Machine-learning estimates, not calculations

diamond-cubic Ge (space group Fd-3m), Al on Ge's site next to interstitial vanadium (V, which isn't a vacancy) by estimated HSE06 → binding energy (positive if they attract) (Al_Ge(-1) + vanadium_i(+2) → Al_Ge–vanadium_i(+1)) 0.85 eV